{"compound": "CaPdNi", "space_group": "Imma, no. 74", "method": "ML-r²SCAN", "width of the hyperbolic frequency range [eV]": 0.000}
{"compound": "KSrF3", "space_group": "C2, no. 5", "method": "ML-DD-r2SCANH with spin-orbit coupling", "excess of the smallest direct bandgap over the fundamental bandgap at the DD-r2SCANH level [eV]": 0.014}